# Output of a DFT surrogate (not simulated directly)

With ML-r²SCAN+rVV10, we obtain for monolayer GeS on Ru(0001) a unrelaxed work of separation of 2.50 J/m².

Calculations on GaS monolayer supported on NiTe$_{2}$ with ML-r²SCAN+rVV10 yield a unrelaxed work of separation of 0.24 J/m².